# ML estimates for materials that may not exist (not simulated directly)

Task: estimate the ML-r²SCAN+U result for monoclinic Ba<sub>2</sub>V<sub>3</sub>O<sub>8</sub> (space group C2/m, monoclinic) (300 K).
Answer: lattice thermal conductivity κ<sub>l</sub> in the absence of isotopic disorder 2.70 W/(m·K)

Task: estimate the ML-DFT-r2SCAN result for I21Ge2B6 (space group Fm-3m) (at 300 K).
Answer: lattice thermal conductivity κ<sub>l</sub> in the absence of isotopic disorder 0.251 W/(m·K)

Q: What does ML-DFT-r2SCAN give for rhombohedral Sr<sub>3</sub>RaIrO<sub>6</sub> (space group R-3c, rhombohedral) (300 K)?
A: The lattice thermal conductivity κ<sub>l</sub> in the absence of isotopic disorder is 3.13 W/(m·K).

Task: estimate the ML-r²SCAN+rVV10 result for monoclinic CuGeTeS (space group Cc, monoclinic) (temperature: 300).
Answer: mean κ<sub>lat</sub> at 300 K with no phonon–isotope scattering (r2SCAN phonon BTE) 3.9 W/(m·K)

Task: estimate the ML-DFT-r2SCAN result for Ag2InCoTe4 (space group I-4).
Answer: mean κ<sub>lat</sub> at 300 K with no phonon–isotope scattering (r2SCAN phonon BTE) 1.56 W/(m·K)

Task: estimate the ML-DFT-r2SCAN result for tetragonal ordered Na<sub>0.5</sub>Li<sub>0.5</sub>NbTe<sub>2</sub> (space group P-42m, tetragonal) (temperature: 300).
Answer: mean κ<sub>lat</sub> at 300 K with no phonon–isotope scattering (r2SCAN phonon BTE) 3.7 W/(m·K)

Q: What does ML-DFT-r2SCAN give for triclinic Li<sub>2</sub>GdAlNb<sub>20</sub>O<sub>32</sub> (space group P1, triclinic) (300 K)?
A: The lattice thermal conductivity κ<sub>l</sub> in the absence of isotopic disorder is 6.2 W/(m·K).

Task: estimate the ML-r²SCAN+rVV10 result for tetragonal MgBeS<sub>2</sub> (space group I-42d, tetragonal) (temperature: 300).
Answer: mean κ<sub>lat</sub> at 300 K with no phonon–isotope scattering (r2SCAN phonon BTE) 24.4 W/(m·K)

Q: What does ML-r²SCAN+rVV10 give for rhombohedral Ca<sub>4</sub>HgSe<sub>5</sub> (space group R3m, rhombohedral) (300 K)?
A: The lattice thermal conductivity κ<sub>l</sub> in the absence of isotopic disorder is 1.73 W/(m·K).

Task: estimate the ML-r²SCAN+rVV10 result for orthorhombic Th<sub>5</sub>Pb<sub>3</sub>Cl<sub>26</sub> (space group P222<sub>1</sub>, orthorhombic) (300 K).
Answer: lattice thermal conductivity κ<sub>l</sub> in the absence of isotopic disorder 0.43 W/(m·K)

Q: What does ML-r²SCAN+rVV10 give for BaGa2Se4 (space group I422) (at 300 K)?
A: The lattice thermal conductivity κ<sub>l</sub> in the absence of isotopic disorder is 2.79 W/(m·K).

Q: What does ML-DFT-r2SCAN give for K14Li8CuB7S22 (space group P-1) (at 300 K)?
A: The lattice thermal conductivity κ<sub>l</sub> in the absence of isotopic disorder is 0.46 W/(m·K).

Task: estimate the ML-r²SCAN+U result for monoclinic K<sub>3</sub>FeO<sub>3</sub> (space group C2/m, monoclinic) (300 K).
Answer: lattice thermal conductivity κ<sub>l</sub> in the absence of isotopic disorder 1.38 W/(m·K)

Q: What does ML-DFT-r2SCAN give for monoclinic aluminum arsenate (AlAsO<sub>4</sub>) (space group P2<sub>1</sub>/c, monoclinic) (300 K)?
A: The lattice thermal conductivity κ<sub>l</sub> in the absence of isotopic disorder is 25.7 W/(m·K).

Q: What does ML-r²SCAN+rVV10 give for orthorhombic SrSeS<sub>3</sub> (space group Pnma, orthorhombic) (300 K)?
A: The lattice thermal conductivity κ<sub>l</sub> in the absence of isotopic disorder is 1.21 W/(m·K).

Task: estimate the ML-DFT-r2SCAN result for IrAs3 (space group Im-3) (temperature: 300).
Answer: mean κ<sub>lat</sub> at 300 K with no phonon–isotope scattering (r2SCAN phonon BTE) 23.9 W/(m·K)

Task: estimate the ML-r²SCAN+U result for monoclinic Re<sub>2</sub>(SSe<sub>4</sub>)<sub>3</sub> (space group C2/c, monoclinic) (300 K).
Answer: lattice thermal conductivity κ<sub>l</sub> in the absence of isotopic disorder 0.88 W/(m·K)

Q: What does ML-DFT-r2SCAN give for triclinic CuMg<sub>12</sub>BS<sub>14</sub> (space group P1, triclinic) (300 K)?
A: The lattice thermal conductivity κ<sub>l</sub> in the absence of isotopic disorder is 2.77 W/(m·K).

Q: What does ML-r²SCAN+rVV10 give for triclinic Ge<sub>2</sub>Se<sub>7</sub> (space group P-1, triclinic) (300 K)?
A: The lattice thermal conductivity κ<sub>l</sub> in the absence of isotopic disorder is 0.88 W/(m·K).

Q: What does ML-DFT-r2SCAN give for Ba8Ce3YNb3VO24 (space group Fm-3m) (at 300 K)?
A: The lattice thermal conductivity κ<sub>l</sub> in the absence of isotopic disorder is 2.14 W/(m·K).

Q: What does ML-r²SCAN+rVV10 give for Hg3Zn3Se2S4 (space group P21/c)?
A: The mean κ<sub>lat</sub> at 300 K with no phonon–isotope scattering (r2SCAN phonon BTE) is 0.63 W/(m·K).

Task: estimate the ML-DFT-r2SCAN result for monoclinic TlUOBr<sub>4</sub> (space group C2/m, monoclinic).
Answer: mean κ<sub>lat</sub> at 300 K with no phonon–isotope scattering (r2SCAN phonon BTE) 0.59 W/(m·K)

Q: What does ML-DFT-r2SCAN give for orthorhombic GdV<sub>2</sub>O<sub>6</sub>(BrO<sub>3</sub>) (space group Pbcm, orthorhombic)?
A: The mean κ<sub>lat</sub> at 300 K with no phonon–isotope scattering (r2SCAN phonon BTE) is 1.62 W/(m·K).

Q: What does ML-r²SCAN+rVV10 give for orthorhombic Bi<sub>2</sub>TeS<sub>2</sub> (space group Pnma, orthorhombic) (300 K)?
A: The lattice thermal conductivity κ<sub>l</sub> in the absence of isotopic disorder is 1.00 W/(m·K).